{"formula": "monoclinic SrEu4ZrF12", "sg": "P2/c", "xc": "ML-r2SCAN+U", "θ_CW [K]": 0}